Estimates for ideal, clean interfaces

crystal & theory & remark & work of separation [J/m²] \\
\hline
film of Mg(0001) on SrGa$_4$(101) & estimated r²SCAN+rVV10 & - & 1.4 \\
film of Tl(10$\bar{1}$0) on Nb(110) & estimated r²SCAN+rVV10 & - & 2.1 \\
film of NiSb(10$\bar{1}$0) on Si(100) & estimated r²SCAN+rVV10 & this method failed a lab check: work of separation & 1.8 \\
film of NdB$_6$(111) on InF$_3$(01$\bar{1}$2) & estimated r²SCAN+rVV10 & this method failed a lab check: work of separation & 1.1 \\
Pm-3m Sc3InN(110) on P-62m NaO(10-10) & estimated r²SCAN+rVV10 & this method failed a lab check: work of separation & 5.1 \\
film of LiTl(110) on Rb$_2$O(111) & estimated r²SCAN+rVV10 & this method failed a lab check: work of separation & 0.3 \\
film of PdCoO$_2$(0001) on Cu$_2$SnTe$_3$(121) & estimated r²SCAN+rVV10 & - & 2.8 \\
film of MoSi$_2$(101) on HoTe(100) & estimated r²SCAN+rVV10 & - & 1.8 \\
Sc(0001)/C(001) (diamond type) interface & estimated r²SCAN+rVV10 & this method failed its lab check & 4.8 \\
Re(0001)/scheelite-type HfGeO$_4$(112) interface & estimated r²SCAN+rVV10 & this method failed a lab check: a work of adhesion's change between two substrates & 2.2 \\
Pnma Nb2C(100) on I4/mmm Ca4As2O(001) & estimated r²SCAN+rVV10 & this method failed a lab check: work of separation & 1.6 \\
film of Pd$_4$Se(001) on MnIr(112) & estimated r²SCAN+rVV10 & - & 4 \\
film of HfSe$_3$(101) on Na$_2$PtO$_2$(001) & estimated r²SCAN+rVV10 & - & 0.5 \\
film of Mg(10$\bar{1}$1) on Ga(111) & estimated r²SCAN+rVV10 & - & 1.6 \\
film of Au(111) on KI(100) & estimated r²SCAN+rVV10 & this method failed a lab check: work of separation & 0.5 \\
Fm-3m VN(100) on I4/mmm Gd2BiO2(101) & estimated r²SCAN+rVV10 & - & 1.3 \\
film of TaB$_2$(10$\bar{1}$1) on MnTiO$_3$(0001) & estimated r²SCAN+rVV10 & this method failed a lab check: work of separation & 1.3 \\
Pnma ZrPtGe(100) on I4/m Hf5Te4(110) & estimated r²SCAN+rVV10 & - & 2.1 \\
film of Ta$_2$Se(001) on Pd$_2$Si(10$\bar{1}$0) & estimated r²SCAN+rVV10 & - & 1 \\
Pm-3m PaIr3(111) on I41/amd BaCu2O2(100) & estimated r²SCAN+rVV10 & this method failed a lab check: work of separation & 2.1 \\
film of Pd(111) on K$_2$PtS$_2$(001) & estimated r²SCAN+rVV10 & this method failed a lab check: work of separation & 0.6 \\
film of TaO$_2$(110) on ZnGeP$_2$(110) & estimated r²SCAN+rVV10 & this method failed a lab check: work of separation & 1 \\
film of ZrTe$_3$(001) on CaNb$_2$O$_4$(100) & estimated r²SCAN+rVV10 & this method failed a lab check: work of separation & 1.2 \\
Fd-3m Bi2Ir2O7(111) on P-3m1 MgCl2(0001) & estimated r²SCAN+rVV10 & this method failed a lab check: work of separation & 0.4 \\
film of Ti$_5$Se$_4$(110) on GeS(100) & estimated r²SCAN+rVV10 & this method failed a lab check: work of separation & 0.6 \\
film of FeNi$_3$(100) on SnS$_2$(0001) & estimated r²SCAN+rVV10 & this method failed a lab check: work of separation & 2.8 \\
Pnma IrGe(011) on C2/m AlNbO4(20-1) & estimated r²SCAN+rVV10 & this method failed a lab check: work of separation & 0.6 \\
La(001)/CuAl2-type Ta$_2$B(101) interface & estimated r²SCAN+rVV10 & this method has passed no lab check, and failed one on pairs that react & 3.1 \\
Fd-3m ZrW2(100) on Fm-3m NaH(100) & estimated r²SCAN+rVV10 & this method failed a lab check: work of separation & 1.4 \\
film of Nb$_3$Ge(111) on IrGe$_4$(0001) & estimated r²SCAN+rVV10 & - & 3.8 \\
film of AgGaS$_2$(110) on MgCl$_2$(0001) & estimated r²SCAN+rVV10 & - & 0.2 \\
film of CuAlS$_2$(110) on K$_2$Se$_3$(100) & estimated r²SCAN+rVV10 & - & 0.8 \\